Machine-learning estimates, not calculations

| Compound | Symmetry | Case | Functional | Remark | Result |
|---|---|---|---|---|---|
| molybdenite (molybdenum disulfide) | P63/mmc, hexagonal | La-on-Mo substitution adjacent to a Ni interstitial (La_Mo–Ni_i) | surrogate DFT-HSE06 | - | pairing energy (energy released on pairing) for neutral defects 1.15 eV |
| YF3 | Pnma | S migration by the interstitial mechanism, orthorhombic, charge 0 | ML-estimated DFT-HSE06 | - | migration barrier 0.67 eV |
| sapphire (alumina) | - | Be-on-Al substitution adjacent to a H interstitial (Be_Al–H_i) | surrogate DFT-HSE06 | - | pairing energy (energy released on pairing) for neutral defects 6.12 eV |
| zincblende SiGe | F-43m, cubic | B-on-Si substitution adjacent to a F-on-Ge substitution (BSi–FGe), ordered alloy | surrogate DFT-HSE06 | - | pairing energy (energy released on pairing) for B_Si⁻ + F_Ge²⁺ ⇌ (B_Si-F_Ge)⁺ 1.15 eV |
| β-Ga2O3 | C2/m | Mg on Ga's site next to interstitial Na | estimated DFT-HSE06 | shallow levels aren't counted | (0/+) defect level above the top of the valence band 0.44 eV |
| zincblende zinc telluride | F-43m, cubic | B_i migration, q = +3 | estimated DFT-r2SCAN | - | migration barrier 0.88 eV |
| m-zirconia | - | C-on-Zr substitution adjacent to an In-on-Zr substitution (CZr–InZr) | surrogate DFT-HSE06 | shallow levels aren't counted | (2+/3+) defect level above the top of the valence band 0.24 eV |
| sinoite (disilicon dinitride oxide) | - | Li-on-Si substitution adjacent to a F interstitial (Li_Si–F_i) | surrogate DFT-HSE06 | - | pairing energy (energy released on pairing) for Li_Si⁰ + F_i⁰ ⇌ (Li_Si-F_i)⁰ 2.31 eV |
| 3C-silicon carbide | F-43m, cubic | vacancy-mediated O diffusion on the Si sublattice, q = 0 | estimated DFT-r2SCAN | - | migration barrier 5.23 eV |
| diamond cubic silicon | - | substitutional Se atom adjacent to a H interstitial (Se_Si–H_i) | estimated DFT-HSE06 | - | pairing energy (energy released on pairing) for EF at midgap 1.44 eV |
| diamond (carbon) | - | substitutional As atom adjacent to a Mn interstitial (As_C–Mn_i) | ML-estimated DFT-HSE06 | - | pairing energy (energy released on pairing) for neutral defects 2.45 eV |
| wurtzite GaN | P63mc | Cd on Ga's site next to Lu on Ga's site | ML-estimated DFT-HSE06 | - | pairing energy (energy released on pairing) for Cd_Ga⁺ + Lu_Ga⁰ ⇌ (Cd_Ga-Lu_Ga)⁺ 0.06 eV |
| InGaZnO4 | P2/m | Sc on Ga's site next to interstitial Fe, an ordered alloy | ML-DFT-HSE06 | shallow levels aren't counted | (0/+) defect level above the top of the valence band 2.84 eV |
| alpha-quartz silica | P3221, trigonal | Ba-on-Si substitution adjacent to a Ga-on-Si substitution (BaSi–GaSi) | ML-estimated DFT-HSE06 | - | pairing energy (energy released on pairing) for Ba_Si⁻ + Ga_Si⁻ ⇌ (Ba_Si-Ga_Si)²⁻ -0.12 eV |
| alpha-quartz GeO2 | P3121 | Na on Ge's site next to interstitial Be | ML-predicted DFT-HSE06 | - | pairing energy (energy released on pairing) for Na_Ge²⁻ + Be_i²⁺ ⇌ (Na_Ge-Be_i)⁰ 3.93 eV |
| zincblende gallium antimonide | F-43m, cubic | B_i migration, q = 0 | estimated DFT-r2SCAN | - | migration barrier 0.67 eV |
| zircon-type ZrSiO4 | - | Fe-on-Zr substitution adjacent to an O vacancy (FeZr–VO) | ML-estimated DFT-HSE06 | - | pairing energy (energy released on pairing) for Fe_Zr²⁻ + V_O⁻ ⇌ (Fe_Zr-V_O)³⁻ 0.3 eV |
| wurtzite beryllium oxide | P63mc, hexagonal | Li-on-Be substitution adjacent to a Be vacancy (LiBe–VBe) | surrogate DFT-HSE06 | shallow levels aren't counted | (0/+) defect level above the top of the valence band 0.71 eV |
| hexagonal lanthanum oxide | P-3m1, trigonal | N-on-O substitution adjacent to a Na-on-La substitution (NO–NaLa) | ML-estimated DFT-HSE06 | shallow levels aren't counted | (2-/0) defect level above the top of the valence band 2.46 eV |
| zincblende cadmium telluride | F-43m, cubic | Ta_i migration, q = +5 | ML-predicted DFT-r2SCAN | - | migration barrier 1.76 eV |
| wurtzite ZnO | P63mc | Ba on Zn's site next to I on O's site | ML-DFT-HSE06 | - | pairing energy (energy released on pairing) for neutral defects 0.14 eV |
| anatase titanium dioxide | - | N-on-O substitution adjacent to a F interstitial (N_O–F_i) | surrogate DFT-HSE06 | shallow levels aren't counted | (4+/5+) defect level above the top of the valence band 0.92 eV |
| zincblende gallium arsenide | F-43m, cubic | interstitial vanadium diffusion, q = +1 | surrogate DFT-r2SCAN | - | migration barrier 0.9 eV |
| wurtzite AlN | P63mc | Nb on Al's site next to O on N's site | surrogate DFT-HSE06 | shallow levels aren't counted | (+/2+) defect level below the bottom of the conduction band 2.71 eV |